Machine-learning estimates for known or invented materials (not simulated directly).

Within ML-r2SCAN+U, Mn2CoNbO6 (manganese cobalt niobium oxide) (R3, #146) (temp. 300 K) is found to have a median v_g of heat-carrying phonons of 3.46 km/s.

Zr2TeW2SO16 (P21) (at 300 K) was studied in ML-r2SCAN, where its median v_g of heat-carrying phonons equals 2.08 km/s.

Mo2SeO3 (P-6m2) (at 300 K) was studied in ML-r2SCAN+rVV10, where its median v_g of heat-carrying phonons equals 3.83 km/s.

Ba2AlNbO6 (barium aluminum niobium oxide) (I4/m, #87) (temp. 300 K) was studied in ML-r2SCAN, where its median v_g of heat-carrying phonons equals 3.35 km/s.

MnTiO4 (I41md) (at 300 K) was studied in ML-r2SCAN, where its median v_g of heat-carrying phonons equals 4.53 km/s.

BaSrBiSbO6 (P-1, #2) (temp. 300 K) was studied in ML-r2SCAN, where its median v_g of heat-carrying phonons equals 2.28 km/s.

Within ML-r2SCAN+U, Ce2AlVO6 (cerium aluminum vanadium oxide) (P2_1/c, #14) (temp. 300 K) is found to have a median v_g of heat-carrying phonons of 3.31 km/s.

MnNi3O5 (Cmcm) (at 300 K) was studied in ML-r2SCAN+U, where its median v_g of heat-carrying phonons equals 3.64 km/s.

Bi2Se2S (P21/m) (at 300 K) was studied in ML-r2SCAN+rVV10, where its median v_g of heat-carrying phonons equals 1.27 km/s.

CaNiHf2O7 (calcium nickel hafnium oxide) (Cmcm, #63) (temp. 300 K) was studied in ML-r2SCAN, where its median v_g of heat-carrying phonons equals 3.19 km/s.

Mg2In2Hg2Te7S2 (P1) (at 300 K) was studied in ML-r2SCAN+rVV10, where its median v_g of heat-carrying phonons equals 1.30 km/s.

TiNiS2N2O12 (C2/c, #15) (temp. 300 K) was studied in ML-r2SCAN+rVV10, where its median v_g of heat-carrying phonons equals 2.61 km/s.

Within ML-r2SCAN, Ba2Al2O5 (barium aluminum oxide) (P2_1/c, #14) (temp. 300 K) is found to have a median v_g of heat-carrying phonons of 2.39 km/s.

Ho(ZrO3)Cl (Pnma) (at 300 K) was studied in ML-r2SCAN, where its median v_g of heat-carrying phonons equals 2.53 km/s.

Sr7C(BO3)6 (R-3, #148) (temp. 300 K) was studied in ML-r2SCAN, where its median v_g of heat-carrying phonons equals 2.34 km/s.

Hf4Cr7OsO16 (hafnium chromium osmium oxide) (Pbcm, #57) (temp. 300 K) was studied in ML-r2SCAN+U, where its median v_g of heat-carrying phonons equals 2.85 km/s.

VO(AsO4) (P4/n, #85) (temp. 300 K) was studied in ML-r2SCAN, where its median v_g of heat-carrying phonons equals 3.13 km/s.

BrFeF5 (C2/c, #15) (temp. 300 K) was studied in ML-r2SCAN+U, where its median v_g of heat-carrying phonons equals 2.24 km/s.

GeBi2Te4 (Cmcm, #63) (temp. 300 K) was studied in ML-r2SCAN+rVV10, where its median v_g of heat-carrying phonons equals 1.208 km/s.

FePtInO5 (iron platinum indium oxide) (Cm, #8) (temp. 300 K) was studied in ML-r2SCAN+U, where its median v_g of heat-carrying phonons equals 2.86 km/s.

Within ML-r2SCAN+rVV10, AsSBr (Pnma) (at 300 K) is found to have a median v_g of heat-carrying phonons of 1.72 km/s.

Within ML-r2SCAN, BaZn2InSe4 (I-42m) (at 300 K) is found to have a median v_g of heat-carrying phonons of 1.53 km/s.

Within ML-r2SCAN+rVV10, Cs2LiVS4 (P-1) (at 300 K) is found to have a median v_g of heat-carrying phonons of 1.51 km/s.

Within ML-r2SCAN, LaTeF (P4/nmm, #129) (temp. 300 K) is found to have a median v_g of heat-carrying phonons of 2.04 km/s.

CaCuSr30O32 (calcium copper strontium oxide) (P4/mmm, #123) (temp. 300 K) was studied in ML-r2SCAN, where its median v_g of heat-carrying phonons equals 3.22 km/s.

BaTiF6 (barium titanium fluoride) (R-3, #148) (temp. 300 K) was studied in ML-r2SCAN, where its median v_g of heat-carrying phonons equals 2.13 km/s.

NaCu2Te2PS8 (C2/m) (at 300 K) was studied in ML-r2SCAN, where its median v_g of heat-carrying phonons equals 1.61 km/s.

Sc3AlP4 (scandium aluminum phosphide) (I-42m, #121) (temp. 300 K) was studied in ML-r2SCAN, where its median v_g of heat-carrying phonons equals 3.40 km/s.

Na2GeAlO5 (I-4m2) (at 300 K) was studied in ML-r2SCAN+U, where its median v_g of heat-carrying phonons equals 3.17 km/s.

Within ML-r2SCAN, C8H15N3S (P-1, #2) (temp. 300 K) is found to have a median v_g of heat-carrying phonons of 2.40 km/s.

ScInN2 (P2/m) (at 300 K) was studied in ML-r2SCAN, where its median v_g of heat-carrying phonons equals 3.52 km/s.

Within ML-r2SCAN, SrAgScS3 (strontium silver scandium sulfide) (P2_1/m, #11) (temp. 300 K) is found to have a median v_g of heat-carrying phonons of 2.24 km/s.